Surrogate-model predictions for materials that may not exist.

Ac2NiCoO6 (actinium nickel cobalt oxide) [R-3, No. 148]
functional: ML-r2SCAN+U
bulk modulus: 171 GPa

YMn3Cr4O12 (yttrium manganese chromium oxide) [Im-3, No. 204]
functional: ML-HSE
electronic permittivity: 5.5

K8Al2O7 (potassium aluminum oxide) [Pa-3, No. 205]
functional: ML-HSE
predicted band gap: 3.7 eV

CrP2S6 [R3, No. 146]
functional: ML-r2SCAN+rVV10
energy of formation: -0.4 eV per atom

NiBe16Si16As32(031) slab [P2, No. 3], from the bulk band edges
functional: ML-r2SCAN+rVV10
ionization potential: 5.1 eV

Si2BSb [I-42d], (001) surface
functional: ML-r²SCAN
surface energy: 1.2 J/m²

Li5GdSc18Zn10Sn2 [I-4, No. 82]
functional: ML-r²SCAN
plasma frequency: 1.6 eV

Al2InGa6Sb9 (aluminum indium gallium antimonide) [P4/m, No. 83], (100) surface plane
functional: ML-r2SCAN+rVV10
surface energy: 0.6 J/m²